Estimates for ideal, clean interfaces

{"compound": "P63/mmc V2GaC(0001)/I-42d CuAlS2(110)", "method": "estimated r2SCAN+rVV10", "remark": "this method failed a lab check: work of separation", "work per unit area to separate the interface into two free surfaces [J/m^2]": 2.7}